crystal; space group; functional; remark; result
CrPbSe2Br; P6/mmm; ML-r2SCAN+rVV10; -; formation enthalpy -0.8 eV per atom
hexagonal La(0001)/TeO3(10-11); -; ML-r2SCAN+rVV10; this method failed a lab check; work of separation per unit area 6.4 J/m²
Gd2Al3Si4; #64; ML-r²SCAN; -; estimated band gap E_g 0.0 eV
Ho2MnNbB6; #12; ML-r²SCAN; -; formation enthalpy -0.7 eV per atom
FrTlF2; #26; ML-HSE; -; estimated band gap E_g 4.0 eV
HfO2 with a largely disordered Mg3Hf overlayer; -; ML-r²SCAN; a learned potential made the glass; unrelaxed work of separation 2.7 J/m²
Ba0.5Pb0.5Hf0.25Ti0.75O3–K0.5Na0.5NbO3 heterointerface on a (001) LaLuO3 substrate; -; an ML model of a dielectric-dependent hybrid + spin-orbit coupling; this method failed a lab check; E_c(K0.5Na0.5NbO3) - E_c(Ba0.5Pb0.5Hf0.25Ti0.75O3) -0.4 eV
La2YMgO5Cl; #54; ML-r2SCAN+rVV10; -; formation enthalpy -3.5 eV per atom